Compound, Space group, Case, Method, Remark, Result
CaF2 (111) with a Pt (001) overlayer, -, -, ML-r2SCAN+rVV10, this method failed a lab check, work of separation 0.5 J/m²
Li2HgSiO4, I-42m, -, ML-HSE06, -, formation energy -2.0 eV per atom
P-3m1 Co2AlSi2(11-20) on Fdd2 Ag2O3(010), -, -, ML-r2SCAN+rVV10 with HSE06 band edges, this method failed a lab check, electron barrier 0.2 eV
Nb, Im-3m, dilute Ru solute, ML-r2SCAN, -, heat of solution from its element -1.1 eV